Predictions of a model fitted to DFT for materials that may not exist (not first-principles results).

a-Nb₀.₈Sn₀.₂O₁.₆ on top of 4H-SiC by ML-r²SCAN with hybrid band edges (remark: a learned potential made the glass; this method failed a lab check) => electron barrier -0.40 eV
a-GaTaO₄ on top of InSb by ML-r²SCAN with hybrid band edges (remark: a learned potential made the glass; this method failed a lab check) => electron barrier 2.59 eV
a-Ta₀.₉La₀.₁O₂.₄ on top of 4H-SiC by ML-r²SCAN with hybrid band edges (remark: a learned potential made the glass; this method failed a lab check) => electron barrier 0.37 eV
amorphous Sm0.5Mg0.5O0.76N0.33 on monolayer MoS2 by ML-r²SCAN with hybrid band edges (remark: a learned potential made the glass; this method failed a lab check; 4f levels left out) => electron barrier 2.30 eV
a-Al₀.₈Sc₀.₂O₀.₉₁P₀.₃₉ on top of 4H-SiC by ML-r²SCAN with hybrid band edges (remark: a learned potential made the glass; this method failed a lab check) => electron barrier 0.73 eV
amorphous Zr0.6Ga0.4O1.8 on GaN by ML-r²SCAN with hybrid band edges (remark: a learned potential made the glass; this method failed a lab check) => electron barrier 1.40 eV
a-Sr₀.₈Sn₀.₂O₁.₂ on top of Ga₂AsP by ML-r²SCAN with hybrid band edges (remark: a learned potential made the glass; this method failed a lab check) => electron barrier 0.42 eV
amorphous Ta0.8B0.2O2.3 on monolayer WSe2 by ML-r²SCAN with hybrid band edges (remark: a learned potential made the glass; this method failed a lab check) => electron barrier 0.25 eV
a-Ge₀.₈Ta₀.₂O₁.₂₈N₀.₅₅ on top of Si by ML-r²SCAN with hybrid band edges (remark: a learned potential made the glass; this method failed a lab check) => electron barrier 0.61 eV
amorphous Si0.8Be0.2O1.8 on In2AsP by ML-r²SCAN with hybrid band edges (remark: a learned potential made the glass; this method failed a lab check) => electron barrier 4.84 eV
a-Tm₂Zr₂O₇ on top of GaN by ML-r²SCAN with hybrid band edges (remark: a learned potential made the glass; this method failed a lab check; 4f levels left out) => electron barrier 1.50 eV
a-Sc₂Si₂O₇ on top of 1L WSe₂ by ML-r²SCAN with hybrid band edges (remark: a learned potential made the glass; this method failed a lab check) => electron barrier 1.81 eV
a-Tm₀.₇La₀.₃O₁.₂₉N₀.₁₄ on top of GaSb by ML-r²SCAN with hybrid band edges (remark: a learned potential made the glass; this method failed a lab check; 4f levels left out) => electron barrier 2.07 eV
a-Al₀.₉Ho₀.₁O₁.₅ on top of 1L MoTe₂ by ML-r²SCAN with hybrid band edges (remark: a learned potential made the glass; this method failed a lab check; 4f levels left out) => electron barrier 1.66 eV
a-Hf₀.₆B₀.₄O₁.₈ on top of InP by ML-r²SCAN with hybrid band edges (remark: a learned potential made the glass; this method failed a lab check) => electron barrier 3.18 eV
a-Hf₀.₆Nb₀.₄O₂.₂ on top of 1L MoSe₂ by ML-r²SCAN with hybrid band edges (remark: a learned potential made the glass; this method failed a lab check) => electron barrier 0.70 eV